However they are worded, all statements below give machine-learned estimates of the named method's results, not calculations or measurements. Some random noise has been added.

The segregation energy (best interface site versus semiconductor bulk, negative values favour pile-up) that surrogate r2SCAN assigns to the HfSn (relaxed from COD 2310242)/Ge(001) interface with a substitutional Sn atom (remark: an idealized interface) is -0.26 eV.
For the Lu/Si(110) interface with Pd at an interstitial site (remark: an idealized interface), the interface segregation energy (lowest-energy interface site minus semiconductor bulk site) expected from surrogate r2SCAN is -2.7 eV.
In the surrogate r2SCAN description of a single Se atom replacing Si at the interface of Si(111) with an overlayer of Lu (remark: an idealized interface), the interface segregation energy is -3.43 eV.
Entry for a single F interstitial at the Tl/Ge(110) interface (remark: an idealized interface): surrogate r2SCAN segregation energy (dopant energy at the best interface site minus that inside the semiconductor) = -1.3 eV.
The bulk-to-interface transfer energy (dopant energy at the best interface site minus that in the semiconductor) for an interstitial S atom at the interface of Fe (bcc) on Ge(110) (remark: an idealized interface), according to surrogate r2SCAN, is about -4.0 eV.
At the surrogate r2SCAN level, the segregation energy (energy change on moving the dopant from inside the semiconductor to its most stable interface site) for N on a host lattice site at the interface of SiGe(110) with an overlayer of Lu (remark: an idealized interface) is -3.77 eV.
The surrogate r2SCAN data give the segregation energy (final minus initial energy as the dopant leaves the semiconductor interior for the best interface site) for C at a site normally held by Ge where ZrSi2 meets Ge(110) (remark: an idealized interface) as -1.4 eV.
The segregation energy (best interface site versus semiconductor bulk, negative values favour pile-up) that surrogate r2SCAN assigns to C occupying one Si site placed at the amorphous Al0.6Ti0.4O1.7-on-Si(001) interface (remark: an idealized interface; a learned potential made the glass) is -1.25 eV.
The surrogate r2SCAN data give the solute segregation energy (energy with the dopant at its preferred interface site less that with it in the semiconductor) for a single Mo interstitial at an interface site in the amorphous In0.9P0.1O1.6/Si(001) stack (remark: an idealized interface; a learned potential made the glass) as -0.22 eV.
The surrogate r2SCAN data give the segregation energy (best interface site versus semiconductor bulk, negative values favour pile-up) for interstitial Nb at an interface site in the Pt2Ge/Ge(111) stack (remark: an idealized interface) as about -2.60 eV.
The predicted solute segregation energy (energy with the dopant at its preferred interface site less that with it in the semiconductor) for the C_i defect at the plane of contact between amorphous Nb2O5 and Si(001) (remark: an idealized interface; a learned potential made the glass), using surrogate r2SCAN, is -1.8 eV.
Going by surrogate r2SCAN, the segregation energy (best interface site versus semiconductor bulk, negative values favour pile-up) for B on the Si sublattice where CoSi2 meets Si(111) (remark: an idealized interface) should be 0.4 eV.
[surrogate r2SCAN] The interface segregation energy (referenced to the dopant inside the semiconductor, negative if the best interface site attracts it) for a single Ni interstitial at the Si(001) face beneath a layer of amorphous Hf0.5Zr0.5O1.45N0.36 (remark: an idealized interface; a learned potential made the glass) is -0.5 eV.
If you need the bulk-to-interface transfer energy (dopant energy at the best interface site minus that in the semiconductor) for substitutional N on the Si site at the boundary between SiGe(001) and a film of La (remark: an idealized interface), surrogate r2SCAN gives -3.3 eV.
We consider the Bi-on-Ge substitution sitting between the NbN (rock salt) film and the Ge(001) surface (remark: an idealized interface), for which the surrogate r2SCAN minimum segregation energy (interface minus semiconductor interior, at the most favourable site) is -1.64 eV.
Using surrogate r2SCAN, we find that the minimum segregation energy (interface minus semiconductor interior, at the most favourable site) for the N interstitial at the interface that Si(110) forms with TaNi2Ga (relaxed from COD 1522471) (remark: an idealized interface) is -1.27 eV.
With surrogate r2SCAN, the segregation energy per dopant atom for the Sc interstitial in the interfacial region of IrGe (MnP type)/Si(111) (remark: an idealized interface) is about -3.5 eV.
